Output of a DFT surrogate for materials that may not exist.

crystal & symmetry & method & result \\
\hline
orthorhombic PdFe₃N₂ & Pmc2₁ & ML-r²SCAN & elastic modulus c12 128 GPa \\
Be3OCl4 & P213 & ML-r²SCAN & glass limit of κ_lat 0.811 W/mK \\